ML-r²SCAN gives Ba$_{8}$RhAl$_{2}$ (space group Immm, #71) an interband ε2 (1.5 eV) of 18.